Machine-learning estimates, not calculations

According to estimated r2SCAN+rVV10, Fm-3m TaC(100) on I4/mcm CoSn2(100) has an interfacial work of separation of 1.32 J m-2. According to estimated r2SCAN+rVV10, SmRh(110) (Pm-3m) on top of Cs2PtCl6(110) (Fm-3m) (remark: this method failed a lab check: work of separation) has an interfacial work of separation of 1.54 J m-2.